Machine-learning estimates for real and hypothetical materials (not first-principles results)

With ML-r²SCAN, we obtain for a (001) slab of GeHfZrOs3PtAl2 (Pmmn) a workfunction of 4.19 eV.